ML-r2SCAN gives TaSe [P-6m2] a N(EF) of 0.61 per eV per atom.

ML-r2SCAN predicts that Y2MgRu4P3 [P2_1/m] has a N(EF) of 0.441 per eV per atom.